Estimates, from a fitted model

Each compound, then its ML-estimated refractive index
K$_{2}$Ca$_{3}$Mo$_{4}$O$_{12}$ | 2.1
Ba0.0002Ca0.0058Mg0.014Zn0.97Fe0.01CO3 [R-3c] | 1.8
Sr$_{2}$MgCrMoO$_{9}$ | 1.9
Tl2ZnW2O14H12 | 1.8
rhombohedral Sr$_{3}$CaIrO$_{6}$ [R$\bar{3}$c, No. 167] | 1.7
Li$_{7}$NbS$_{6}$ | 2.2
HoBW$_{2}$O$_{9}$ | 2.0
EuHf$_{2}$O$_{6}$Sr | 2.0
KMg$_{2}$BCl$_{2}$O$_{3}$ | 1.5
Ba3N2 | 3.0
Sn$_{3}$Ti$_{2}$(PbO$_{3}$)$_{5}$ | 2.5
RbScW2O8 | 1.8
ZrTa$_{2}$O$_{7}$ | 2.2
RbLu$_{6}$AsH$_{2}$O$_{13}$ | 1.9
Ba$_{3}$Cr$_{2}$(SnS$_{4}$)$_{3}$ | 2.5
KCdBr$_{3}$ | 1.8